Neural-network predictions for possibly hypothetical materials:

[ML-r2SCAN] MgC2 [P21/c], at 300 kelvin: median phonon mean free path for heat conduction = 19 nm